Surrogate-model predictions

{"formula": "tetragonal MoSi2(101)/trigonal Ta2C(0001)", "xc": "ML-estimated r²SCAN+rVV10", "W_sep [J m⁻²]": 5}
{"formula": "orthorhombic K2PtS2(001)/rhombohedral B(01-12)", "xc": "ML-estimated r²SCAN+rVV10", "W_sep [J m⁻²]": 0.3}
{"formula": "tetragonal Sn(101)/orthorhombic TlF3(010)", "xc": "ML-estimated r²SCAN+rVV10", "remark": "this method failed a lab check: work of separation", "W_sep [J m⁻²]": 2.3}
{"formula": "Pb(111)/Ta2Si(101)", "xc": "ML-estimated r²SCAN+rVV10", "remark": "this method has passed no lab check, and failed one on pairs that react", "W_sep [J m⁻²]": 1.9}